Estimates for ideal, clean interfaces

TiC(100)/TaN(10-10) (P-6m2) interface | surrogate r2SCAN+rVV10 | work of separation: 0.97 J/m²
ZrH2(112)/ZnSb(010) interface | surrogate r2SCAN+rVV10 (remark: this method failed a lab check: work of separation) | work of separation: 1.55 J/m²
YSF(0001)/CaZn2As2(0001) interface | surrogate r2SCAN+rVV10 | work of separation: 0.78 J/m²
F-43m BAs(111)B on Cmcm BaZnOS(110) | surrogate r2SCAN+rVV10 | work of separation: 2.12 J/m²
Fm-3m VN(100) on Fm-3m Ir2P(100) | surrogate r2SCAN+rVV10 | work of separation: 3.22 J/m²
Ag(111) on an Al-terminated LiAlO2(101) substrate | surrogate r2SCAN+rVV10 (remark: this method failed a lab check: a work of adhesion's change between two substrates) | work of separation: 0.91 J/m²
Zr5Al3C(10-10)/trigonal Pr2O3(0001) interface | surrogate r2SCAN+rVV10 (remark: this method failed a lab check: work of separation) | work of separation: 1.58 J/m²
Pd3S(001)/ScSe(100) interface | surrogate r2SCAN+rVV10 | work of separation: 2.2 J/m²